Estimates, from a fitted model

ML-estimated band gap energy [eV]
Li₀.₉₆Na₀.₀₄Cl | 9.0
Na0.04Cs0.96Si | 1.7
K3SmCl5.88F0.12 | 6.0
RbTm₀.₃Er₀.₇S₂ | 3.8
Ge₀.₈₄Sn₀.₁₆Sb₂Se₄ | 0.77
Ag6Pb2S7 (C2/c) | 1.0
Ni2W3O8 | 1.9
Na₂S₀.₂Se₀.₈ | 2.1
Mg₂AgGaSe₄ | 2.4
Sb₀.₃₂Bi₀.₆₈SeBr | 1.6
NaB3P2O10 | 7.9
SrCuIF | 3.5
NaB(WO₄)₂ | 3.8
Mg₀.₈Zn₀.₂O | 6.0
Cs₃PMo₃O₁₃ | 3.1
CsSe | 2.0
BaMnSnS₀.₁Se₃.₉ | 1.7
SrFe₂IrO₆ | 0.71
WS₀.₅O₁.₅ | 1.6
FeS0.4Se0.6 | 0.8
BaSnB₂O₆ | 4.7
Cu₂V₄(TeS₆)₃ | 1.1
VAg3S4 | 1.3
SmTaS₄ | 1.4
K₄Nb₂O₁₁ | 3.8
Na₂CdSn₀.₂₅Ge₀.₇₅S₄ | 2.8
RbHS (R-3m) | 4.4
Nd₂HfSe₀.₇₅S₄.₂₅ | 1.5
CdBi₃.₆₈Ge₀.₃₂Pb₂S₉ | 1.1
SnS0.14Se1.86 (P-3m1) | 1.2
CsGdSe₃.₉₂S₀.₀₈ | 1.7
Sr₀.₀₁Ba₀.₉₉AgP | 1.1